Surrogate-model predictions for materials that may not exist (not simulated directly):

With ML-r²SCAN, we obtain for La₂RhGe in P2₁/m, no. 11 a real dielectric function ε1(633 nm) of 2.
With ML-r²SCAN and HSE06, we obtain for Lu5MgBi5O18 in I212121 an absolute value of the hydrostatic piezoelectric charge coefficient of 1.1 pC/N.
With ML-r²SCAN, we obtain for CuTiNbO₅ in P2₁, no. 4 a tensile modulus of 83 GPa.
Calculations on CuMoF₆ in R3̄, no. 148 with ML-r²SCAN+U yield a highest long-wavelength LO phonon frequency ωLO of 623 cm-1.